Learned estimates of DFT results for materials that may not exist.

ML-HSE06, on the structure from r²SCAN gives triclinic NiV2O6 an electronic contribution to the dielectric constant of 5.16.
ML-DFT-r2SCAN gives tetragonal MgIn2SiN4 (space group I-4) a clamped-ion permittivity ε∞ computed with the r2SCAN functional of 5.49.
ML-DFT-r2SCAN gives triclinic HfCd8Si3Ge4N16 (space group P1) a clamped-ion permittivity ε∞ computed with the r2SCAN functional of 5.80.
ML-DFT-r2SCAN gives Nb12MoO33 (space group P1) an electronic contribution to the dielectric constant of 5.07.
ML-DFT-HSE06 gives K3Np(PO4)2 (space group P21/m) an electronic contribution to the dielectric constant of 2.69.
ML-DFT-r2SCAN gives tetragonal BeAl2SiO6 (space group I4_1/amd) an electronic contribution to the dielectric constant of 2.97.
ML-r²SCAN and r²SCAN+rVV10 predicts that triclinic TlSbS2 (space group P-1) has an electronic contribution to the dielectric constant of 9.3.
ML-DFT-r2SCAN predicts that orthorhombic Na2SiP2O8 (space group Cmm2) has an electronic contribution to the dielectric constant of 2.36.
ML-DFT-r2SCAN predicts that monoclinic Cd(C5H3O2Sr2)(Sr3) (space group P2_1/c) has an electronic contribution to the dielectric constant of 4.28.
ML-r²SCAN and r²SCAN+rVV10 predicts that tetragonal BaAgAsS4 (space group I-4) has an electronic contribution to the dielectric constant of 5.41.
ML-DFT-r2SCAN predicts that orthorhombic samarium zirconium sulfide Sm2ZrS5 (space group Pnma) has a clamped-ion permittivity ε∞ computed with the r2SCAN functional of 8.2.
ML-DFT-HSE06 predicts that Mg2BeSi2F14 (space group P1) has an electronic contribution to the dielectric constant of 1.86.
ML-DFT-r2SCAN gives triclinic ordered K2Na0.5Li0.5VO4 (space group P-1) an electronic contribution to the dielectric constant of 2.74.
ML-r²SCAN and r²SCAN+rVV10 gives monoclinic Ra(H2PO2)2 (space group C2/c) an electronic contribution to the dielectric constant of 2.61.
ML-DFT-HSE06 predicts that monoclinic calcium iron tungsten oxide Ca2FeWO6 (space group P2_1/c) has an electronic contribution to the dielectric constant of 4.64.
ML-DFT-r2SCAN predicts that PH4BF4 (space group I4/mcm) has a clamped-ion permittivity ε∞ computed with the r2SCAN functional of 1.97.
ML-DFT-HSE06 gives monoclinic gallium chromium oxide Ga5Cr3O12 (space group P2_1/m) an electronic contribution to the dielectric constant of 3.98.
ML-DFT-r2SCAN predicts that monoclinic MgTi2CuC4O14 (space group C2/m) has an electronic contribution to the dielectric constant of 3.92.
ML-DFT-r2SCAN predicts that Hf7ZrSn4Ge4Os16 (space group P21) has an electronic contribution to the dielectric constant of 21.0.
ML-DFT-r2SCAN predicts that hexagonal Sr3AsN (space group P6_3/mmc) has a clamped-ion permittivity ε∞ computed with the r2SCAN functional of 7.67.
ML-DFT-HSE06 gives triclinic CuSb2F12 (space group P-1) an electronic contribution to the dielectric constant of 2.17.
ML-DFT-HSE06 gives orthorhombic LiVO(PO4) an electronic contribution to the dielectric constant of 3.33.
ML-DFT-HSE06 predicts that MgBi2O4 (space group Cmcm) has an electronic contribution to the dielectric constant of 5.73.
ML-DFT-r2SCAN predicts that monoclinic GeRuO4 (space group P2_1/m) has an electronic contribution to the dielectric constant of 7.51.
ML-DFT-HSE06 predicts that rhombohedral gold bismuth oxide AuBiO3 (space group R3c) has an electronic contribution to the dielectric constant of 6.75.
ML-DFT-HSE06 gives trigonal Al35O3N33 (space group P3m1) an electronic contribution to the dielectric constant of 3.98.
ML-DFT-r2SCAN gives RaIn2P2 (space group P63/mmc) a clamped-ion permittivity ε∞ computed with the r2SCAN functional of 11.2.
ML-DFT-HSE06 gives monoclinic VAs2O7 (space group P2_1) an electronic contribution to the dielectric constant of 3.59.
ML-DFT-r2SCAN gives Cs3RbSnO4 (space group P21/c) an electronic contribution to the dielectric constant of 3.08.
ML-r²SCAN+U and HSE06 predicts that BiNbO4 (space group C2/m) has an electronic contribution to the dielectric constant of 4.84.
ML-DFT-r2SCAN gives LiTlSe2 (space group I-42d) a clamped-ion permittivity ε∞ computed with the r2SCAN functional of 6.95.
ML-DFT-r2SCAN gives hexagonal TiSi2N4 (space group P6_3/mmc) a clamped-ion permittivity ε∞ computed with the r2SCAN functional of 6.51.